Estimated by a model fitted to DFT

surrogate r²SCAN+rVV10 gives Ta₂Si(112)/SiO₂(101) [I-42d] (remark: this method failed a lab check: work of separation) an interfacial work of separation of 2.89 J m⁻².
surrogate r²SCAN+rVV10 gives Sb(01-15)/AlNbO₄(001) (remark: this method failed a lab check: work of separation) an interfacial work of separation of 0.22 J m⁻².
surrogate r²SCAN+rVV10 gives RuS₂(100)/UO₃(100) an interfacial work of separation of 1.01 J m⁻².
surrogate r²SCAN+rVV10 gives CoPt(100)/Ni₃Sn₄(001) an interfacial work of separation of 3.29 J m⁻².
surrogate r²SCAN+rVV10 gives P63/mmc Ti(10-10) on Immm Nb3B4(001) an interfacial work of separation of 4.61 J m⁻².
surrogate r²SCAN+rVV10 gives P6/mmm FeSn(10-10) on Pm-3m LaPd3(111) an interfacial work of separation of 2.18 J m⁻².
surrogate r²SCAN+rVV10 gives TbZn(110)/YCu₅(0001) an interfacial work of separation of 2.62 J m⁻².
surrogate r²SCAN+rVV10 gives TiC(100)/LuTaO₄(11-1) (remark: this method failed a lab check: work of separation) an interfacial work of separation of 1.07 J m⁻².
surrogate r²SCAN+rVV10 gives MgPd(110)/NbPd₃(101) an interfacial work of separation of 3.44 J m⁻².
surrogate r²SCAN+rVV10 predicts that CaGeN₂(001)/LaFeO₃(100) has an interfacial work of separation of 1.68 J m⁻².
surrogate r²SCAN+rVV10 predicts that PbSe(110)/SrAs(10-10) has an interfacial work of separation of 0.91 J m⁻².
surrogate r²SCAN+rVV10 predicts that Pm-3m NdHg(110) on Cmcm HfGe2(021) has an interfacial work of separation of 2 J m⁻².
surrogate r²SCAN+rVV10 gives I4/mmm TiH2(112) on P6/mmm TaB2(10-11) an interfacial work of separation of 2.48 J m⁻².
surrogate r²SCAN+rVV10 predicts that CrB(111)/ScS(100) has an interfacial work of separation of 1.95 J m⁻².
surrogate r²SCAN+rVV10 gives Pt₃Ge(112)/Si₃Ge(112) [diamond structure (110)] (remark: this method failed a lab check: work of separation) an interfacial work of separation of 3.41 J m⁻².
surrogate r²SCAN+rVV10 gives La(111) in contact with ZrC(001) (remark: this method has passed no lab check, and failed one on pairs that react) an interfacial work of separation of 2.16 J m⁻².
surrogate r²SCAN+rVV10 gives Ba₃SiO₅(001)/Ca₂Ta₂O₇(100) an interfacial work of separation of 1.99 J m⁻².
surrogate r²SCAN+rVV10 predicts that ZrGe(010)/Ta(110) has an interfacial work of separation of 3.62 J m⁻².
surrogate r²SCAN+rVV10 predicts that NiSi(111)/WB(001) has an interfacial work of separation of 3.6 J m⁻².
surrogate r²SCAN+rVV10 predicts that Nb₅N₆(10-10)/HfSi(210) has an interfacial work of separation of 3.31 J m⁻².
surrogate r²SCAN+rVV10 predicts that IrGe(001)/BaSnO₃(100) (remark: this method failed a lab check: work of separation) has an interfacial work of separation of 1.47 J m⁻².
surrogate r²SCAN+rVV10 predicts that P6/mmm YSi2(10-10) on Fm-3m KCl(100) (remark: this method failed a lab check: work of separation) has an interfacial work of separation of 0.23 J m⁻².
surrogate r²SCAN+rVV10 gives MoSe₂(0001)/XeF₄(10-2) an interfacial work of separation of 0.25 J m⁻².
surrogate r²SCAN+rVV10 gives cubic CdSe(100)/NiO(100) an interfacial work of separation of 0.91 J m⁻².
surrogate r²SCAN+rVV10 predicts that CuAu₃(100)/BaZrO₃(110) (remark: this method failed a lab check: work of separation) has an interfacial work of separation of 1.18 J m⁻².
surrogate r²SCAN+rVV10 gives MgPd(111)/BaAgP(0001) (remark: this method failed a lab check: work of separation) an interfacial work of separation of 1.05 J m⁻².
surrogate r²SCAN+rVV10 gives Ti₅Al₂C₃(0001)/Ba₄As₂O(001) (remark: this method failed a lab check: work of separation) an interfacial work of separation of 1.52 J m⁻².
surrogate r²SCAN+rVV10 predicts that Ir(001) in contact with MgWO₄(−111) (remark: this method failed a lab check: a work of adhesion's change between two substrates) has an interfacial work of separation of 1.28 J m⁻².
surrogate r²SCAN+rVV10 gives NiSi₂(111)/YCu₅(0001) an interfacial work of separation of 3.01 J m⁻².
surrogate r²SCAN+rVV10 gives Co₂B(110)/Ir(111) an interfacial work of separation of 5.09 J m⁻².
surrogate r²SCAN+rVV10 gives TaIr₃(110)/VIr₃(100) an interfacial work of separation of 6.08 J m⁻².
surrogate r²SCAN+rVV10 predicts that SrSn(111)/PbS(100) (remark: this method failed a lab check: work of separation) has an interfacial work of separation of 0.76 J m⁻².